Estimated by a model fitted to DFT

When monoclinic Ga2O3(100)/AgBr(110) is calculated with surrogate r²SCAN+rVV10, the interfacial work of separation is 0.5 J/m².
When P63/mmc Ti2AlN(0001) on Fm-3m PbSe(100) is calculated with surrogate r²SCAN+rVV10 (remark: this method failed a lab check: work of separation), the interfacial work of separation is 3.1 J/m².
When Pr(0001)/GaS(0001) is calculated with surrogate r²SCAN+rVV10 (remark: this method failed a lab check: work of separation), the interfacial work of separation is 1.5 J/m².
We ran surrogate r²SCAN+rVV10 on TaSi2(10-10)/Ti5Si4(101) and found that its interfacial work of separation is 3.8 J/m².
When Si2CN4(100)/Mg2Sn(110) is calculated with surrogate r²SCAN+rVV10, the interfacial work of separation is 1.3 J/m².
When PbTe(100)/PtS(101) is calculated with surrogate r²SCAN+rVV10, the interfacial work of separation is 0.9 J/m².
When Pm-3m PdCu3(111) on Cmc21 Ge2ON2(100) is calculated with surrogate r²SCAN+rVV10 (remark: this method failed a lab check: work of separation), the interfacial work of separation is 2.3 J/m².
When ThRh3(100)/KSnAs(10-10) is calculated with surrogate r²SCAN+rVV10 (remark: this method failed a lab check: work of separation), the interfacial work of separation is 2.9 J/m².
We ran surrogate r²SCAN+rVV10 on Fm-3m Co2MnGa(100) on C2/m Al2O3(100) (remark: this method failed a lab check: work of separation) and found that its interfacial work of separation is 1.1 J/m².
We ran surrogate r²SCAN+rVV10 on Ag(111) on Y2SiO5(001) (X2 oxyorthosilicate structure) (remark: this method failed a lab check: a work of adhesion's change between two substrates) and found that its interfacial work of separation is 0.7 J/m².
When P4/nmm BaHBr(001) on P42/nmc HfO2(001) is calculated with surrogate r²SCAN+rVV10, the interfacial work of separation is 0.4 J/m².
We ran surrogate r²SCAN+rVV10 on CdO(100)/BAs(110) and found that its interfacial work of separation is 1.4 J/m².
When PaAs(100)/α-W(100) is calculated with surrogate r²SCAN+rVV10, the interfacial work of separation is 3.6 J/m².
When M′-fergusonite-type YTaO4(010) covered by Al(001) is calculated with surrogate r²SCAN+rVV10 (remark: this method failed a lab check: a work of adhesion's change between two substrates), the interfacial work of separation is 0.7 J/m².
We ran surrogate r²SCAN+rVV10 on Cu(110)/Ge(111) (remark: this method failed a lab check: work of separation) and found that its interfacial work of separation is 2.5 J/m².
We ran surrogate r²SCAN+rVV10 on Pm-3m Cu3Au(111) on Pm-3m Fe4N(100) and found that its interfacial work of separation is 3.4 J/m².
When K(100)/Cr3C(011) is calculated with surrogate r²SCAN+rVV10, the interfacial work of separation is 1 J/m².
We ran surrogate r²SCAN+rVV10 on Au(111) on RhSi(110) (FeSi structure) (remark: this method has passed no lab check, and failed one on pairs that react) and found that its interfacial work of separation is 2.5 J/m².
We ran surrogate r²SCAN+rVV10 on cubic TaN(100)/TaP(103) and found that its interfacial work of separation is 2.4 J/m².
When Hf5Al3N(0001)/GaAs(111)B is calculated with surrogate r²SCAN+rVV10 (remark: this method failed a lab check: work of separation), the interfacial work of separation is 2.7 J/m².
We ran surrogate r²SCAN+rVV10 on Th2N2Te(103)/SmSI(0001) and found that its interfacial work of separation is 0.4 J/m².
We ran surrogate r²SCAN+rVV10 on V3Sb(110)/NbP(103) and found that its interfacial work of separation is 4.6 J/m².
When Fe(110) on IrO2(110) (rutile structure) is calculated with surrogate r²SCAN+rVV10 (remark: this method has passed no lab check, and failed one on pairs that react), the interfacial work of separation is 3.7 J/m².
When Pm-3m NdHg(111) on Fm-3m Na2S(111) is calculated with surrogate r²SCAN+rVV10 (remark: this method failed a lab check: work of separation), the interfacial work of separation is 0.7 J/m².
When Pm-3m Cu3Au(110) on Pm-3m TmMg(110) is calculated with surrogate r²SCAN+rVV10, the interfacial work of separation is 3.4 J/m².
When NaBr(110)/MgTe2(110) is calculated with surrogate r²SCAN+rVV10, the interfacial work of separation is 0.3 J/m².
When CuInTe2(103)/FeAs2(010) is calculated with surrogate r²SCAN+rVV10, the interfacial work of separation is 0.8 J/m².
We ran surrogate r²SCAN+rVV10 on Zn(0001) on BaO-ended BaZrO3(001) (cubic perovskite structure) (remark: this method failed a lab check: a work of adhesion's change between two substrates) and found that its interfacial work of separation is 0.8 J/m².
We ran surrogate r²SCAN+rVV10 on TiO2(001) (anatase type) covered by Al(111) (remark: this method failed a lab check: a work of adhesion's change between two substrates) and found that its interfacial work of separation is 1.1 J/m².
When PtCoO2(0001)/GaSb(111)B is calculated with surrogate r²SCAN+rVV10 (remark: this method failed a lab check: work of separation), the interfacial work of separation is 4.2 J/m².
We ran surrogate r²SCAN+rVV10 on PdSb2(111)/SrSi6N8(010) (remark: this method failed a lab check: work of separation) and found that its interfacial work of separation is 1.6 J/m².
When fcc Co(100)/ZrS2(0001) is calculated with surrogate r²SCAN+rVV10 (remark: this method failed a lab check: work of separation), the interfacial work of separation is 1.6 J/m².